A fitted model's guesses for known or invented materials (not calculations)

Compound  Symmetry  Case  Theory  Remark  Result
TiKRb2SeF5  I4mm  -  ML-r2SCAN shifted to the HSE06 gap  -  Abbe number 20.9
BeBaO2  Pna2_1  -  ML-DFT (r2SCAN)  -  n_max − n_min 0.029
Mo4La2O15  P-1  -  ML-hybrid DFT (HSE06)  -  D_calc 4.62 g cm⁻³
W(110) bonded to scheelite-structured SrMoO4(001)  -  -  ML-r2SCAN+rVV10  this method failed a lab check  equilibrium wetting angle θeq 127 degrees
Ga2Sr5F16  Ccce  -  ML-r2SCAN shifted to the HSE06 gap  -  predicted absorption onset energy minus bandgap 0.204 eV
Pt23Th6P  Fm-3m  -  ML-DFT (r2SCAN)  -  ratio of absorption cross-section to particle volume for a small sphere suspended in water at wavelengths of 400 to 700 nm 10.9 μm²/μm³
CoP  P6_3/mmc  -  ML-DFT (r2SCAN)  -  universal anisotropy 0.254
CdCaRaO3  P2/c  at 300 K  ML-DFT (r2SCAN)  -  percent 4-phonon contribution to τ⁻¹ of heat-carrying phonons 10.3
AlPt2Ba  P6_3/mmc  -  ML-DFT (r2SCAN)  -  ρ0λ product 18.6 ×10⁻¹⁶ Ω m²
Y10SbP6Se3  R-3m  -  ML-DFT (r2SCAN)  -  interband imaginary permittivity ε″ at 3 eV 7.46
Ga2Pt5W  I4/mmm  -  ML-DFT (r2SCAN)  -  maximum plasma frequency 3.91 eV
SrCaLi2Sb2  P-3m1  -  ML-r2SCAN+rVV10 shifted to the HSE06 gap  -  refractive index along the c axis at 589 nm 3.76